{"compound": "amorphous Al44In31Zn25 oxide", "method": "ML-r²SCAN+rVV10", "remark": "a learned potential made the glass", "ρ [g/cc]": 5.0}
{"compound": "Si–Zr–O–N glass (32.5 at.% Si, 2.8 at.% Zr, 52.3 at.% O and 12.3 at.% N)", "method": "ML-r²SCAN+rVV10", "remark": "a learned potential made the glass", "ρ [g/cc]": 2.6}
{"compound": "AsSbSe glass (atomic ratio As:Sb:Se = 30:41:29)", "method": "ML-r²SCAN+rVV10", "remark": "a learned potential made the glass", "ρ [g/cc]": 5.4}
{"compound": "La30.7Y5.7Ba4.5O59.1 glass", "method": "ML-r²SCAN+rVV10", "remark": "a learned potential made the glass", "ρ [g/cc]": 5.9}
{"compound": "Ge20.5Ga7.4Nb5.7O66.4 glass", "method": "ML-r²SCAN+rVV10", "remark": "a learned potential made the glass", "ρ [g/cc]": 4.0}
{"compound": "Ta17.3La10.6Nb2.6Al1.6O67.9 glass", "method": "ML-r²SCAN+rVV10", "remark": "a learned potential made the glass", "ρ [g/cc]": 7.0}
{"compound": "Ba30.4Ga7.1Sn7.1O55.4 glass", "method": "ML-r²SCAN+rVV10", "remark": "a learned potential made the glass", "ρ [g/cc]": 5.6}
{"compound": "amorphous Y46Nb23La20Si11 oxide", "method": "ML-r²SCAN+rVV10", "remark": "a learned potential made the glass", "ρ [g/cc]": 5.2}